Neural-network predictions for known or invented materials (not calculations)

1. amorphous Ge28Si5Se67: ML-r2SCAN with HSE06's shift (remark: a learned potential made the glass; this method failed a lab check) estimated Tauc gap 1.58 eV